Estimated by a model fitted to DFT

- m-HfO2, B_Hf-C_O complex: surrogate HSE06 stabilization energy of the pair in B_Hf(-1) + C_O(+6) → B_Hf–C_O(+5) 4.26 eV
- InGaZnO4 [P2/m], 1NN complex of one In atom in place of a host O atom with P occupying one O site, an ordered alloy: ML-estimated HSE06 binding energy (positive if they attract) (In_O(0) + P_O(-1) → In_O–P_O(-1)) 1.23 eV
- zinc-blende ZnSe [F-43m], Mo on Zn's site next to interstitial K: ML-estimated HSE06 binding energy for all-neutral constituents 0.69 eV
- diamond, B on C's site next to Cd on C's site: ML-estimated HSE06 defect-pair binding energy for B_C(-1) + Cd_C(-2) → B_C–Cd_C(-3) -3.4 eV
- SiGe, ordered as zinc blende (the real alloy is random), C_Si substitutional defect immediately neighbouring one Mg atom in place of a host Ge atom: ML-estimated HSE06 binding energy (attraction positive) for C_Si(0) + Mg_Ge(-2) → C_Si–Mg_Ge(-2) 0.62 eV
- zinc-blende InP, S occupying one P site and an extra Be atom between lattice sites side by side: estimated HSE06 (remark: shallow levels aren't counted) transition level above valence band (+3/+1) 0.78 eV
- beta-Ga2O3, Al_Ga-Fe_Ga complex: ML-estimated HSE06 (remark: shallow levels aren't counted) +1/0 level relative to the VBM 0.67 eV
- wurtzite ZnO, Cr(i) with charge +2: estimated HSE06 hopping barrier for long-range diffusion 0.86 eV
- bixbyite In2O3, first-neighbour pair formed by the Na_In substitutional defect and one F atom in an interstitial position: ML-estimated HSE06 pair binding energy (Na_In(-1) + F_i(-1) → Na_In–F_i(-2)) 0.66 eV
- monoclinic ZrO2 [P21/c], V_O defect as a nearest neighbour of the Mo-on-Zr substitution: surrogate HSE06 (remark: shallow levels aren't counted) transition level above valence band (-2/-3) 5.04 eV
- bulk hexagonal BN, nearest-neighbour configuration of a vacancy on the B sublattice and Fe substituting for B: surrogate HSE06 binding energy for E_F pinned at the conduction band's bottom 0.07 eV
- wurtzite AlN, Cl_N-Hf_Al complex: ML-estimated HSE06 binding energy, neutral complex from neutral partners 1.22 eV
- bulk 2H-MoS2, Cl_S-Li_i pair: surrogate HSE06 (remark: shallow levels aren't counted) location of ε(+1/0) above the valence band edge 1.3 eV
- orthorhombic Si2N2O, nearest-neighbor pair of a manganese atom at an interstitial site and nickel substituting for silicon: surrogate HSE06 binding energy of the +2 complex 2.53 eV
- Ge, Ru interstitial, q = +1, diamond-cubic: ML-estimated r2SCAN migration enthalpy 0.58 eV
- wurtzite GaN [P63mc], nearest-neighbour pair of a single Co interstitial and Sn at a site normally held by Ga: ML-HSE06 (remark: shallow levels aren't counted) +2/+1 thermodynamic level (from VBM) 2.99 eV
- CdTe [F-43m], germanium migration by the interstitial mechanism, zinc-blende, charge 0: ML-estimated r2SCAN migration enthalpy 0.56 eV
- HfSiO4 [I41/amd], interstitial Sb diffusion, zircon-type, charge +1: surrogate r2SCAN migration barrier 0.69 eV
- diamond cubic Si, C on Si's site next to Pd on Si's site: estimated HSE06 fixed-charge binding energy for C_Si(0) + Pd_Si(0) → C_Si–Pd_Si(0) 0.62 eV
- 4H-SiC, Al_Si substitutional defect as a nearest neighbour of the Be_i defect: ML-predicted HSE06 (remark: shallow levels aren't counted) +1/-1 level, VBM-referenced 2.67 eV
- α-quartz SiO2, Ba_Si-V_Si pair: ML-predicted HSE06 (remark: shallow levels aren't counted) thermodynamic -3/-4 level above the valence band 6.49 eV
- CuAu-type InGaAs2, nearest-neighbour pair of substitutional Zr on the In site and a single In vacancy, an ordered alloy: ML-predicted HSE06 binding energy of the pair in charge state 0 0.42 eV
- quartz-type GeO2, N_O substitution next to a Mn atom at an interstitial site: surrogate HSE06 reaction energy gain for N_O(-1) + Mn_i(0) → N_O–Mn_i(-1) 0.69 eV
- TiN, vacancy-assisted Be on N sites (with V_N), rock-salt: ML-r2SCAN energy barrier for diffusion (excluding formation) 3.83 eV